README: all listed values are machine-learned estimates of what the stated method would give and should not be cited as calculations or measurements. Some random noise has been added.

For a system consisting of the In(101)/TeO2(101) (paratellurite structure) junction incorporating a sheet density of 1.4e15 H atoms per cm² (remark: this method failed a lab check: a work of adhesion's change between two substrates), the ML-estimated r2SCAN+rVV10 work of separation (relaxed separated slabs minus the joined interface, per unit area, with the impurity on its preferred side) is 0.4 J/m².
We report the ML-estimated r2SCAN relaxed work of separation for Pb(001) deposited over S at 0.50 monolayer coverage on RuSi(110) (caesium chloride structure) (remark: not checked against measurements) as 0.7 J/m2.
As for an overlayer of RuAl(110) on rhombohedral oxyfluoride-type YOF(0001) with H at an areal density of 4.0 nm^-2 at the buried interface (remark: this method failed a lab check: a work of adhesion's change between two substrates), the interfacial work of separation (both surfaces relaxed, impurity retained by the one that binds it more strongly) with ML-estimated r2SCAN+rVV10 comes out at 0.4 J/m2.
The value we adopt for the ML-estimated r2SCAN+rVV10 relaxed separation work of the Ir(111)/rutile-type RuO2(110) junction incorporating 7.7 atoms of F per square nanometre (remark: this method has passed no lab check, and failed one on pairs that react) is about 1.4 J/m².
Using ML-estimated r2SCAN, we find that the relaxed work of adhesion for the Cd(0001)/MoSi2(110) (molybdenum disilicide structure) junction incorporating 0.57 ML of N (remark: not checked against measurements) is 0.5 J/m2.
If ML-estimated r2SCAN+rVV10 is used for the CuAu(101)-on-WSi2(101) (molybdenum disilicide structure) interface carrying 2/3 ML of Al (remark: this method has passed no lab check, and failed one on pairs that react), the resulting relaxed work of separation (impurity left on the energetically preferred surface) is 3.28 J/m².
Modelling Cd(0001) on B-ended aluminium diboride-type ScB2(11-21) with 3.6e14 atoms/cm² of Mg trapped beneath the film (remark: this method has passed no lab check, and failed one on pairs that react) with ML-estimated r2SCAN+rVV10, one finds that the separation energy per unit area (after relaxation, impurity kept on the side that minimizes the energy) is 1.28 J/m².
For the work of separation (relaxed, with the impurity staying on whichever surface gives the lower energy) of the Ir(001)-on-zabuyelite-type Li2CO3(001) interface carrying 5.8 atoms/nm² of F (remark: this method failed a lab check: a work of adhesion's change between two substrates), ML-estimated r2SCAN+rVV10 yields 0.6 J/m².
Method: ML-estimated r2SCAN; property: work of separation (relaxed separated slabs minus the joined interface, per unit area, with the impurity on its preferred side); structure: the Pt(111)-on-CuAl2-type Ni2B(101) interface carrying 4.2e14 atoms/cm² of F (remark: not checked against measurements); value: about 1.55 J/m2.
For reference, the ML-estimated r2SCAN+rVV10 work of separation (relaxed separated slabs minus the joined interface, per unit area, with the impurity on its preferred side) for ScPO4(100) (zircon structure) covered first with 0.12 ML of C and then with Rh(001) (remark: this method failed a lab check: a work of adhesion's change between two substrates) is about 0.8 J/m².
ML-estimated r2SCAN | CuAu(101) bonded to TiSi2(010) (C49 structure) with 2.4 S atoms per square nanometre in between (remark: not checked against measurements) | work of adhesion (energy per area to part the interface into relaxed surfaces, leaving the impurity where the energy is lower) | about 1.0 J/m²
